Task: estimate the ML-r²SCAN result for NaAlMoPt2O10 (space group No. 89).
Answer: ħω_p 0.9 eV

Task: estimate the ML-r²SCAN result for the Ag-Zn-Al compound Ag4ZnAl (space group No. 62).
Answer: ħω_p 6.5 eV

Q: What does ML-r²SCAN give for Ti2Cr4Fe3Co4Si6 (space group Cmcm)?
A: The ħω_p is 1.4 eV.

Task: estimate the ML-r²SCAN result for W3Cr3B4 (space group Amm2).
Answer: ħω_p 3.1 eV

Q: What does ML-r²SCAN give for the Zr-Ga-Ni-Pt compound Zr2Ga2NiPt (space group No. 8)?
A: The ħω_p is 2.8 eV.

Q: What does ML-r²SCAN, from the Fermi surface give for Rh2GaBi (space group P4/nmm)?
A: The ⟨ħω_p⟩ is 4.4 eV.

Task: estimate the ML-r²SCAN result for Ba32Zn4NiPd4Au7 (space group No. 10).
Answer: ħω_p 1.4 eV

Task: estimate the ML-r²SCAN result for Ti8CP3S4 (space group No. 166).
Answer: ħω_p 3.1 eV

Q: What does ML-r²SCAN give for ZrPd12In3 (space group P4/mmm)?
A: The ħω_p is 3.5 eV.

Task: estimate the ML-r²SCAN+rVV10 result for the Bi-Ir-Pt compound Bi12Ir2Pt (space group No. 125).
Answer: ħω_p 3.4 eV

Q: What does ML-r²SCAN give for the Sc-Ag-Ni-Cu compound ScAgNiCu (space group No. 216)?
A: The ħω_p is 5.6 eV.

Q: What does ML-r²SCAN give for the calcium zinc platinum silicide CaZnPt2Si2 (space group No. 65)?
A: The ħω_p is 5.5 eV.

Task: estimate the ML-r²SCAN+rVV10 result for the niobium calcium indium nitride NbCaInN (space group No. 63).
Answer: ħω_p 3.6 eV

Task: estimate the ML-r²SCAN result for SiBPW6 (space group Immm).
Answer: ħω_p 4.6 eV

Task: estimate the ML-r²SCAN result for the calcium silver antimonide CaAg4Sb2 (space group No. 166).
Answer: ħω_p 2.3 eV

Q: What does ML-r²SCAN+rVV10 give for Y6SiTe3S2 (space group No. 12)?
A: The ħω_p is 3.3 eV.

Q: What does ML-r²SCAN give for the ruthenium nickel phosphide RuNiP (space group No. 164)?
A: The ħω_p is 5.1 eV.

Task: estimate the ML-r²SCAN result for the Ca-Rh-Ir compound Ca8Rh2Ir (space group No. 8).
Answer: ħω_p 2.3 eV

Task: estimate the ML-r²SCAN result for the Sc-Cu-Ir compound Sc3CuIr4 (space group No. 123).
Answer: ħω_p 5.5 eV

Q: What does ML-r²SCAN give for Y3MnGa2SiNi2 (space group No. 69)?
A: The ħω_p is 2.3 eV.

Q: What does ML-r²SCAN give for Ba3Au2In9 (space group Immm)?
A: The ħω_p is 3.3 eV.

Task: estimate the ML-r²SCAN+rVV10 result for the rubidium vanadium telluride RbV5Te8 (space group No. 12).
Answer: ħω_p 0.8 eV

Task: estimate the ML-r²SCAN result for the neodymium cobalt germanide NdCoGe3 (space group No. 107).
Answer: ħω_p 3.6 eV

Task: estimate the ML-r²SCAN result for Mn4Fe2SiNi4 (space group No. 35).
Answer: ħω_p 2.8 eV